A machine-learned model estimated all of the following values to approximate the stated functional; they are not calculations or measurements. Some random noise has been added.

The ML-r2SCAN number for the interfacial segregation energy of the Cr interstitial at the interface of Os on Ge(111) (remark: an idealized interface) is -2.92 eV.
Note that the ML-r2SCAN interfacial segregation energy for Zn substituting for Ge sitting between the Ag film and the Ge(111) surface (remark: an idealized interface) is -0.2 eV.
For the best-site segregation energy (interface minus semiconductor interior) for ErSi on Si(110) with the Sn_Si substitutional defect at the interface (remark: an idealized interface), the ML-r2SCAN value is 0.3 eV.
This section concerns substitutional Sn at the Ge(111) face beneath a layer of Ta5Sb4 (remark: an idealized interface), whose segregation energy (dopant energy at the best interface site minus that inside the semiconductor) in ML-r2SCAN is -0.2 eV.
The value we adopt for the ML-r2SCAN dopant segregation energy of the Ge_Si substitutional defect in the interfacial region of Mo2C/Si(110) (remark: an idealized interface) is -0.7 eV.
For one O atom in an interstitial position at the boundary between Si(110) and a film of Mo3Ge (A15) (remark: an idealized interface), the interface segregation energy (lowest-energy interface site minus semiconductor bulk site) expected from ML-r2SCAN is about -0.2 eV.
The predicted interface segregation energy (referenced to the dopant inside the semiconductor, negative if the best interface site attracts it) for an interface between Ti5Ge3 (Mn5Si3 type) and SiGe(110) containing a single Cu interstitial (remark: an idealized interface), using ML-r2SCAN, is about -1.06 eV.
The ML-r2SCAN solute segregation energy (energy with the dopant at its preferred interface site less that with it in the semiconductor) for a single Mg atom replacing Si at the boundary between SiGe(110) and a film of Ru (remark: an idealized interface) is -1.9 eV.
The entry for a single Fe interstitial at the boundary between Si(001) and a film of Ti2Pd3 (relaxed from COD 1522188) (remark: an idealized interface) records the ML-r2SCAN interfacial segregation energy as about -2.16 eV.
The value we adopt for the ML-r2SCAN minimum segregation energy (interface minus semiconductor interior, at the most favourable site) of Sn on a host lattice site at the Pd5In3 (relaxed from COD 1539292)/Si(111) interface (remark: an idealized interface) is -0.55 eV.
The segregation energy (minimum dopant energy over interface sites minus its energy within the semiconductor) obtained with ML-r2SCAN for LaGe on Si(110) with a single Na interstitial at the interface (remark: an idealized interface) is -1.6 eV.
Property: minimum segregation energy (interface minus semiconductor interior, at the most favourable site); system: the Ge_Si substitutional defect at the buried interface of Cu-covered Si(111) (remark: an idealized interface); ML-r2SCAN value: 0.0 eV.
The value we adopt for the ML-r2SCAN best-site segregation energy of an extra Ag atom between lattice sites at the interface that Si(110) forms with ScNi2Ga (remark: an idealized interface) is -2.1 eV.
Checked the ML-r2SCAN dopant segregation energy for an extra Li atom between lattice sites where IrGa meets SiGe(110) (remark: an idealized interface) and got -0.8 eV.
The minimum segregation energy (interface minus semiconductor interior, at the most favourable site) for the Co interstitial at an interface site in the Re/Si(001) stack (remark: an idealized interface), according to ML-r2SCAN, is -2.57 eV.
The ML-r2SCAN number for the segregation energy per atom (most stable interface position minus a position inside the semiconductor) of the Fe interstitial at the buried interface of amorphous Ho2Si2O7-covered Si(001) (remark: an idealized interface; a learned potential made the glass) is 0.0 eV.
Density functional theory with ML-r2SCAN puts the segregation energy (negative when the best interface site is more stable than a site inside the semiconductor) for Sb on Si(110) with interstitial Ag at the interface (remark: an idealized interface) at -2.6 eV.
According to ML-r2SCAN, the interface segregation energy (lowest-energy interface site minus semiconductor bulk site) for an interface between LaZn5 and Ge(001) containing the Bi_Ge substitutional defect (remark: an idealized interface) equals -1.69 eV.
